ML-DFT-r2SCAN gives a (100) slab of RbMgAs (rubidium magnesium arsenide) [Pbca, No. 61] a surface energy per unit area of 0.33 J m⁻².

ML-r2SCAN+rVV10 with HSE06 band edges gives the 1L SnO/In (101) interface (remark: this method failed a lab check) a barrier height ΦBn of 1.57 eV.

ML-DFT-r2SCAN predicts that Pd2Si on AlGaAs2(001) has an interfacial energy of 1.00 J m⁻².

ML-DFT-r2SCAN gives Sc3Ga2Bi2SbO12 [P-1] a formation energy per atom of -2.44 eV per atom.

ML-r2SCAN+U predicts that cobalt orthovanadate [Cmc21, No. 36] (remark: without LO-TO splitting) has an ω_max(Γ) of 877 cm-1.

ML-r2SCAN+rVV10 gives amorphous In-Zn-Al-O (cation ratio In:Zn:Al = 46:37:17) (remark: a learned potential made the glass) a formation energy of -1.95 eV per atom.

ML-DFT-r2SCAN predicts that Sc2ZrPd4Mg4 [Immm] has a bulk elastic modulus of 89 GPa.

ML-r2SCAN+rVV10 gives W2P3 [P3m1] a formation energy per atom of -0.34 eV per atom.

ML-r2SCAN0 predicts that rubidium tellurite [C2/m, No. 12] has an ε_inf of 2.52.

an ML model of a learned potential gives amorphous Al46Ta32Si22 oxide a density of 4.33 g/cm^3.

ML-r2SCAN+rVV10 with HSE06 band edges predicts that NiCl2 (0001) grown on CsN3 (101) has a hole barrier from NiCl2 into CsN3 of -2.06 eV.

ML-r2SCAN+rVV10 gives NaYZrS4 (sodium yttrium zirconium sulfide) [P2/m, No. 10] (remark: without LO-TO splitting) an ω_max(Γ) of 328 cm-1.